Surrogate-model predictions

We ran ML-estimated r2SCAN+rVV10 on Pnna tin tungstate (010) deposited on I4̄2d copper indium sulfide (103) and found that its interface separation energy is 0.4 J/m^2.

When Fd3̄m YIr₂ (110) deposited on P6₃mc aluminum nitride (112̄0) is calculated with ML-estimated r2SCAN+rVV10 (remark: this method failed a lab check: work of separation), the interface separation energy is 2.3 J/m^2.

When Fm3̄m cesium tellurium bromide (111) deposited on Pnma germanium selenide (100) is calculated with ML-estimated r2SCAN+rVV10, the interface separation energy is 0.2 J/m^2.

When Fm3̄m nickel (111) deposited on Pm3̄m VIr₃ (111) is calculated with ML-estimated r2SCAN+rVV10, the interface separation energy is 4.8 J/m^2.

When gold (001) on top of yttrium diboride (101̄1) is calculated with ML-estimated r2SCAN+rVV10 (remark: this method has passed no lab check, and failed one on pairs that react), the work of interfacial separation per unit area is 2.9 J/m^2.

When Pm-3m CoAl(110) on R3m InGaZnO4(11-20) is calculated with ML-estimated r2SCAN+rVV10 (remark: this method failed a lab check: work of separation), the interface separation energy is 2.3 J/m^2.

We ran ML-estimated r2SCAN+rVV10 on P6₃/mmc indium monoselenide (0001) deposited on R3̄m RbErS₂ (0001) and found that its interface separation energy is 0.2 J/m^2.

We ran ML-estimated r2SCAN+rVV10 on Pnnm InS(100) on I-42d CaGeN2(001) and found that its interface separation energy is 1 J/m^2.

We ran ML-estimated r2SCAN+rVV10 on Pm3̄m ZrRu (111) deposited on R3̄m molybdenum diboride (101̄4) and found that its interface separation energy is 4 J/m^2.

When aluminum (111) on top of Zr-ended calcium zirconate (010) is calculated with ML-estimated r2SCAN+rVV10 (remark: this method failed a lab check: a work of adhesion's change between two substrates), the work of interfacial separation per unit area is 1.3 J/m^2.

When copper (111) on top of rhenium trioxide (110) is calculated with ML-estimated r2SCAN+rVV10 (remark: this method has passed no lab check, and failed one on pairs that react), the work of interfacial separation per unit area is 0.9 J/m^2.

We ran ML-estimated r2SCAN+rVV10 on I4̄2d copper aluminum ditelluride (001) deposited on F4̄3m cadmium sulfide (100) and found that its interface separation energy is 1.7 J/m^2.

When P4mm barium titanate (100) deposited on R3̄m KTbS₂ (0001) is calculated with ML-estimated r2SCAN+rVV10, the interface separation energy is 0.5 J/m^2.

When Pnnm platinum digermanide (101) deposited on P6₃/mmc beryllium (0001) is calculated with ML-estimated r2SCAN+rVV10, the interface separation energy is 2.5 J/m^2.

When Pnma dinickel silicide (100) deposited on R3̄m diyttrium carbide (0001) is calculated with ML-estimated r2SCAN+rVV10, the interface separation energy is 3.2 J/m^2.

When Pm3̄m YPd₃ (100) deposited on I4/m Ti₅Te₄ (100) is calculated with ML-estimated r2SCAN+rVV10, the interface separation energy is 1.6 J/m^2.

We ran ML-estimated r2SCAN+rVV10 on P6₃/mcm Zr₅Si₃ (101̄1) deposited on Fm3̄m gold (110) and found that its interface separation energy is 3.6 J/m^2.

When Fm3̄m palladium (100) deposited on I4̄2d cadmium germanium arsenide (101) is calculated with ML-estimated r2SCAN+rVV10 (remark: this method failed a lab check: work of separation), the interface separation energy is 2.5 J/m^2.

When R-3m NaInS2(10-14) on Fm-3m BaO(100) is calculated with ML-estimated r2SCAN+rVV10, the interface separation energy is 0.9 J/m^2.

When P6/mmm titanium diboride (0001) deposited on P3̄m1 Ba₅Ta₄O₁₅ (0001) is calculated with ML-estimated r2SCAN+rVV10 (remark: this method failed a lab check: work of separation), the interface separation energy is 0.9 J/m^2.

When F-43m Li2AgSb(100) on P212121 Rb2S5(001) is calculated with ML-estimated r2SCAN+rVV10, the interface separation energy is 0.8 J/m^2.

When Pnma TcP₃ (100) deposited on 6H silicon carbide (101̄0) is calculated with ML-estimated r2SCAN+rVV10, the interface separation energy is 3.8 J/m^2.

When P3̄1c Ti₃O (0001) deposited on P3̄m1 MgBe₂N₂ (0001) is calculated with ML-estimated r2SCAN+rVV10 (remark: this method failed a lab check: work of separation), the interface separation energy is 2.9 J/m^2.

We ran ML-estimated r2SCAN+rVV10 on Pa3̄ copper disulfide (110) deposited on F4̄3m ThNiSn (110) (remark: this method failed a lab check: work of separation) and found that its interface separation energy is 2.9 J/m^2.